V$_{2}$Pd$_{12}$Sn$_{7}$ (P$\bar{6}$, No. 174)
functional: ML-DFT-r2SCAN
Young's modulus: 96 GPa

tetralithium pyrophosphate (Li$_{4}$P$_{2}$O$_{7}$) (P2$_{1}$2$_{1}$2$_{1}$, No. 19)
functional: ML-DFT-r2SCAN
gap slope with pressure: 79 meV/GPa